cubic Ti2Ta5Mn (Pn-3m) was studied in ML-r²SCAN, where its plasma frequency equals 4.6 eV.

orthorhombic LaNi2Sb2 (Fddd) was studied in ML-r²SCAN, where its plasma frequency equals 3.0 eV.